Learned estimates of DFT results for materials that may not exist

ML-r2SCAN+rVV10 with HSE06 band edges gives tetragonal Sn(100) on a monoclinic GaTe(20-1) substrate (remark: this method failed a lab check) an electron barrier height of 0.8 eV.
ML-r2SCAN+rVV10 with HSE06 band edges predicts that hexagonal TiSe(10-10) on an orthorhombic NiFe2O4(100) [spinel (110)] substrate (remark: this method failed a lab check) has an electron barrier height of 0.9 eV.
ML-r2SCAN meta-GGA gives the amorphous Al2O3/InCr interface (remark: a learned potential made the glass; this method failed a lab check) an effective work function of 4.1 eV.
ML-r2SCAN meta-GGA predicts that a (10-11) slab of CuIn4SbS8 (R3m) has a work function Φ of 5.1 eV.
ML-r2SCAN meta-GGA gives Mg3Ta2Cu2Si3MoIr3 (Amm2) a predicted band gap of 0.0 eV.
ML-r2SCAN meta-GGA gives crystalline CrIr on amorphous ZrO2 (remark: a learned potential made the glass) an ideal work of separation with unrelaxed surfaces of 2.9 J/m^2.
ML-r2SCAN meta-GGA predicts that Zn10Ni25Ag3Rh2 (Pmmn) has a bare plasma frequency ω_pl of 3.5 eV.
ML-r2SCAN+U gives NaV3O7 (Pmn21) (remark: without LO-TO splitting) a maximum zone-center phonon frequency (no LO-TO splitting) of 1028 cm-1.
ML-r2SCAN meta-GGA predicts that AgCu2TaSe4 (R-3c) has an enthalpy of formation of -0.5 eV atom⁻¹.
ML-r2SCAN meta-GGA predicts that the neutral N vacancy (V_{N}) in Ra19In9N9 (C2/m) (nitrogen chemical potential at its upper limit) has an E_f of 0.7 eV.
ML-r2SCAN meta-GGA gives YIn3S6 (I41/amd) a B_0 of 67 GPa.
ML-r2SCAN+rVV10 predicts that Sc4GeS3 (R-3m) has a predicted band gap of 0.0 eV.
ML-r2SCAN+rVV10 gives hafnium strontium oxide glass (Sr/(Hf+Sr) = 0.48) (remark: a learned potential made the glass) a dens. of 6.9 g/cm^3.
ML-r2SCAN with HSE06 band edges gives Zn on Ge's site in Sn7GeO16 (Immm) (in the growth that favours it most) (remark: further charges may be stable) a defect formation energy at mid-gap of 3.2 eV.
ML-r2SCAN meta-GGA predicts that HgGa2TaSe4 (P-42m) has a B_0 of 21 GPa.
ML-r2SCAN+rVV10 with HSE06 band edges gives the cubic Mg2Si(110)/tetragonal HfO2(100) heterojunction, fit 2 a VBO (Mg2Si relative to HfO2) of 4.6 eV.
ML-r2SCAN+rVV10 gives Nd2CoSb4 (P-4m2) a bare plasma frequency ω_pl of 3.7 eV.
ML-r2SCAN+rVV10 predicts that a CuZn(110)/LiF(001) stack (remark: this method failed a lab check) has a work of separation of 0.3 J/m^2.
ML-r2SCAN+rVV10 gives tetragonal MgF2(110) grown on orthorhombic ThS2(001) (remark: this method failed a lab check) a work of separation of 0.7 J/m^2.
ML-r2SCAN+rVV10 with HSE06 band edges gives ML PtTe2 supported on ZrTe2 (remark: this method failed a lab check) an electron barrier height of 0.9 eV.
ML-r2SCAN meta-GGA predicts that Ta5V4Rh (P4/mmm) has an enthalpy of formation of -0.1 eV atom⁻¹.
ML-r2SCAN meta-GGA predicts that the amorphous Al2O3/largely disordered CaCr interface, with 4.5 interfacial O atoms per nm² (remark: a learned potential made the glass; this method failed a lab check) has an effective work function of 3.2 eV.
ML-r2SCAN+rVV10 gives IrS2 (2L) (remark: this method failed a lab check) a work of separation of 0.56 J/m^2.
ML-r2SCAN meta-GGA predicts that the Si(001)–AuGa2 interface, with interfacial Ga has an interfacial energy σ of 0.7 J/m^2.